Surrogate-model predictions

## HfTe$_5$(021) [Cmcm] covered by TaN(11$\bar{2}$0) [P$\bar{6}$m2]
ML-predicted r²SCAN+rVV10 results
work of separation per unit area: 1.51 J m-2

## PtSn(10$\bar{1}$1) [P6$_3$/mmc] covered by HfIr$_3$(110) [Pm$\bar{3}$m]
ML-predicted r²SCAN+rVV10 results
work of separation per unit area: 3.73 J m-2

## Fd-3m LiGa(111) on P63/m Si3N4(10-10)
ML-predicted r²SCAN+rVV10 results
remark: this method failed a lab check: work of separation
work of separation per unit area: 2.34 J m-2

## Pm-3m MgPd(111) on R-3m YOF(0001)
ML-predicted r²SCAN+rVV10 results
remark: this method failed a lab check: work of separation
work of separation per unit area: 0.55 J m-2

## Fm-3m Li3Sb(100) on P4/nmm LaOF(001)
ML-predicted r²SCAN+rVV10 results
work of separation per unit area: 1.07 J m-2

## C2/c Ta2O5(100) on R-3c Ga2O3(01-12)
ML-predicted r²SCAN+rVV10 results
work of separation per unit area: 2.76 J m-2

## SrMg(110) [Pm$\bar{3}$m] covered by YAg(100) [Pm$\bar{3}$m]
ML-predicted r²SCAN+rVV10 results
work of separation per unit area: 1.72 J m-2

## CdSiAs$_2$(101) [I$\bar{4}$2d] covered by InTe(100) [Fm$\bar{3}$m]
ML-predicted r²SCAN+rVV10 results
remark: this method failed a lab check: work of separation
work of separation per unit area: 0.33 J m-2

## Im-3m Mo(100) on F-43m BeSe(110)
ML-predicted r²SCAN+rVV10 results
remark: this method failed a lab check: work of separation
work of separation per unit area: 1.95 J m-2

## Tm(10$\bar{1}$1) [P6$_3$/mmc] covered by V$_3$S(110) [I$\bar{4}$2m]
ML-predicted r²SCAN+rVV10 results
work of separation per unit area: 2.69 J m-2

## HfB$_{12}$(110) [Fm$\bar{3}$m] covered by ZrTe(10$\bar{1}$1) [P$\bar{6}$m2]
ML-predicted r²SCAN+rVV10 results
work of separation per unit area: 3.54 J m-2

## P63/mmc RhTe(10-10) on Pnma GdScO3(001)
ML-predicted r²SCAN+rVV10 results
remark: this method failed a lab check: work of separation
work of separation per unit area: 0.87 J m-2

## P6/mmm LaZn5(0001) on R-3m SrSn2As2(0001)
ML-predicted r²SCAN+rVV10 results
work of separation per unit area: 1.05 J m-2

## P63/mmc Hf(10-11) on Pa-3 CuS2(110)
ML-predicted r²SCAN+rVV10 results
work of separation per unit area: 5.35 J m-2

## Ni$_3$Si(111) [Pm$\bar{3}$m] covered by AcH$_2$(111) [Fm$\bar{3}$m]
ML-predicted r²SCAN+rVV10 results
work of separation per unit area: 2.38 J m-2

## Ru$_5$Si$_3$(010) [Pbam] covered by NbAs(103) [I4$_1$md]
ML-predicted r²SCAN+rVV10 results
work of separation per unit area: 2.94 J m-2